Machine-learning estimates, not calculations

According to ML-r2SCAN+rVV10, a film of LiGa(110) [Fd$\bar{3}$m] on GeTe(11$\bar{2}$0) [R3m] (remark: this method failed a lab check: work of separation) has a work of separation per unit area of 0.95 J/m2. According to ML-r2SCAN+rVV10, a film of Dy(10$\bar{1}$1) [P6$_3$/mmc] on Nb$_2$B$_3$(010) [Cmcm] has a work of separation per unit area of 3.25 J/m2. At the ML-r2SCAN+rVV10 level, R3m NiS(02-21) on Pm-3m NiAl(110) shows a work of separation per unit area of 2.02 J/m2. At the ML-r2SCAN+rVV10 level, R-3m Bi2Te3(0001) on R-3m Al4C3(0001) shows a work of separation per unit area of 0.37 J/m2. At the ML-r2SCAN+rVV10 level, a film of AlB$_2$(10$\bar{1}$2) [P6/mmm] on Co$_2$MnSn(100) [Fm$\bar{3}$m] shows a work of separation per unit area of 4.31 J/m2. At the ML-r2SCAN+rVV10 level, a film of YbHg(110) [Pm$\bar{3}$m] on ScAl$_3$(110) [Pm$\bar{3}$m] shows a work of separation per unit area of 2.04 J/m2. According to ML-r2SCAN+rVV10, a film of Si$_3$N$_4$(10$\bar{1}$0) [P31c] on InGaP$_2$(112) [P$\bar{4}$m2] [zincblende (110)] has a work of separation per unit area of 1.67 J/m2. According to ML-r2SCAN+rVV10, a film of BeO$_2$H$_2$(001) [P2$_1$2$_1$2$_1$] on TmNiSb(100) [F$\bar{4}$3m] has a work of separation per unit area of 1.07 J/m2. According to ML-r2SCAN+rVV10, P-6m2 MoC(10-10) on R-3m Bi2Se3(0001) (remark: this method failed a lab check: work of separation) has a work of separation per unit area of 0.47 J/m2. According to ML-r2SCAN+rVV10, P6/mmm TaB2(10-11) on P42/mnm V8N(100) has a work of separation per unit area of 5.42 J/m2. At the ML-r2SCAN+rVV10 level, a film of NbIr(110) [P4/mmm] on VP(10$\bar{1}$0) [P6$_3$/mmc] shows a work of separation per unit area of 4.25 J/m2. According to ML-r2SCAN+rVV10, Pnma Ca3AsN(100) on P41212 SiO2(100) has a work of separation per unit area of 3.23 J/m2. At the ML-r2SCAN+rVV10 level, a film of Mn$_2$Au(001) [I4/mmm] on Pb(111) [Fm$\bar{3}$m] shows a work of separation per unit area of 1.94 J/m2. According to ML-r2SCAN+rVV10, a film of PtSi(100) [Pnma] on ErAs(100) [Fm$\bar{3}$m] has a work of separation per unit area of 1.75 J/m2. According to ML-r2SCAN+rVV10, Ibam Ti6Ge5(011) on Pm-3m NiAl(110) has a work of separation per unit area of 2.96 J/m2. According to ML-r2SCAN+rVV10, Co(0001) on top of ZrSi$_2$(001) (C49 type) (remark: this method has passed no lab check, and failed one on pairs that react) has an interface separation energy of 3.65 J/m2.